Ba-Ag-Zn compound Ba₆Ag₂Zn (Fmmm), (010)-oriented surface by ML-DFT (r2SCAN) → surface energy σ 0.35 J m-2
GaLuO₂(OH)₂(0001) slab (R3m) by ML-r2SCAN+rVV10 → surface energy σ 0.62 J m-2